Zn0.5625Cd0.4375S0.25Te0.75/MgSe0.875Te0.125 heterojunction, strained to InP (001) / ML-HSE06+SOC (remark: this method failed a lab check) / VBM of the first layer relative to the second layer 1.27 eV
In0.6875Ga0.3125As0.8125P0.1875/In0.25Ga0.75As0.6875Sb0.3125 heterojunction, strained to InP (001) / ML-HSE06+SOC (remark: this method failed a lab check) / VBM of the first layer relative to the second layer -0.36 eV
InAs0.9375Sb0.0625/Al0.125Ga0.875Sb heterojunction, strained to GaSb (001) / ML-HSE06+SOC (remark: this method failed a lab check) / VBM of the first layer relative to the second layer -0.45 eV
InAs0.5625P0.4375/In0.375Al0.625As0.5625P0.4375 on InAs(001) / ML-HSE06+SOC (remark: this method failed a lab check) / VBM of the first layer relative to the second layer 0.06 eV
In0.4375Ga0.5625As/In0.1875Al0.125Ga0.6875As heterojunction, strained to GaAs (001) / ML-HSE06+SOC (remark: this method failed a lab check) / VBM of the first layer relative to the second layer 0.15 eV
In0.125Al0.375Ga0.5N/Al0.625Ga0.375N heterojunction, strained to GaN (10−10) / ML-HSE06+SOC (remark: this method failed a lab check) / VBM of the first layer relative to the second layer 0.22 eV
InAs0.9375Sb0.0625/Hg0.375Cd0.5625Mg0.0625S0.375Se0.375Te0.25 heterojunction, strained to GaAs0.875P0.125 (001) / ML-HSE06+SOC (remark: this method failed a lab check) / VBM of the first layer relative to the second layer 0.56 eV
In0.625Ga0.375P/In0.125Al0.875P heterojunction, strained to GaAs (001) / ML-HSE06+SOC (remark: this method failed a lab check) / VBM of the first layer relative to the second layer 0.41 eV
Al0.375Ga0.625As/gallium phosphide heterojunction, strained to GaAs (110) / ML-HSE06+SOC (remark: this method failed a lab check) / VBM of the first layer relative to the second layer 0.12 eV
GaAs0.4375Sb0.5625/indium arsenide heterojunction, strained to InP (001) / ML-HSE06+SOC (remark: this method failed a lab check) / VBM of the first layer relative to the second layer 0.29 eV
In0.125Al0.25Ga0.625P0.125Sb0.875/GaAs0.375Sb0.625 on GaSb(110) / ML-HSE06+SOC (remark: this method failed a lab check) / VBM of the first layer relative to the second layer -0.07 eV
Al0.6875Ga0.3125As0.5P0.5/In0.1875Al0.8125As0.625P0.375 on GaAs(001) / ML-HSE06+SOC (remark: this method failed a lab check) / VBM of the first layer relative to the second layer 0.04 eV